CoPtRh2 (P21/m) by ML-r2SCAN => width of hyperbolic range 0.000 eV